PdSeO4 in C2/c, F_O defect by ML-DD-RSH-CAM (remark: further charges may be stable) => E(+/0) - E_VBM 1.22 eV